Estimates, from a fitted model

For each compound: ML-estimated energy gap [eV]; ML-estimated Young's modulus E [gigapascals]; ML-estimated highest Γ-point phonon frequency [cm⁻¹]; ML-estimated fusion temperature [kelvin]; ML-estimated bulk modulus K [GPa]
FeSn4P4 | 0.52, 106, 355, 980, 70
Na0.5Li0.5YbO2 | 4.42, 144, 620, 2100, 105
As2GeS6Tl2 | 1.98, 30.5, 409, 710, 22.5
H4MnO5Se | 4.24, 42.8, 2567, 620, 33.7
Bi2Te1.3S1.7 (No. 166) | 0.29, 49.8, 213, 950, 41.5
Na0.25K0.75YbS2 | 2.62, 67, 290, 1600, 49.9
Lu0.2Y0.8VO4 | 3.70, 140, 895, 2000, 134
BGeO11P3 | 6.84, 97, 1364, 1100, 51
Ca2Sr0.1Cd0.9As2 (No. 36) | 1.44, 75, 239, 1500, 50
Cu1.95Li0.05SnS3 | 1.08, 68, 384, 1000, 68
ErO3Pd | 1.28, 187, 625, 1800, 178
Cr0.8Bi7.2Te7S5 | 0.19, 44.5, 243, 920, 37.9
P21/c TiO1.9S0.1 | 2.60, 215, 793, 1800, 192
Eu2O5SrZn | 3.16, 145, 623, 2000, 123
Pb4Se0.08S0.92Br6 | 2.69, 24.6, 204, 730, 22.6
KSe3YZn | 2.54, 45.0, 242, 1400, 30.0